Output of a DFT surrogate for known or invented materials (not simulated directly):

According to ML-r2SCAN+rVV10 with HSE06 band edges, P6<sub>3</sub>/mmc Zn(0001)/P-3m1 Ge<sub>2</sub>As<sub>2</sub>Te<sub>5</sub>(0001) (remark: this method failed a lab check) has a hole barrier of 0.45 eV.
According to ML-DFT (r2SCAN), SbSnZn<sub>6</sub> in #25 has a lowest plasmon of 13.0 eV.
According to ML-DFT (r2SCAN), SrZn2In2S6 in P-31m has a predicted least direct gap of 1.60 eV.
At the ML-DFT (r2SCAN) level, Sr16Cu7WO28 in P1 (at 300 K) shows a heat capacity weighted anharmonic linewidth percent of frequency of 3.36.
At the ML-DFT (r2SCAN) level, Ru4ZnGa5 in P4/mmm shows a magnetisation of 0.030 T.
According to ML-DFT (r2SCAN), Hf<sub>3</sub>In<sub>3</sub>PdPt<sub>2</sub> in #189 has a transverse sound speed of 2.27 km/s.
According to ML-r2SCAN+rVV10, Cd<sub>14</sub>Ni<sub>3</sub>Pb<sub>7</sub>S<sub>24</sub> in #2 has a zero point energy of 29.0 meV/atom.
According to ML-DFT (r2SCAN), CuH<sub>4</sub>O<sub>12</sub>Pr<sub>2</sub>S<sub>2</sub> in #14 has an elastic constant (C13) of 49 GPa.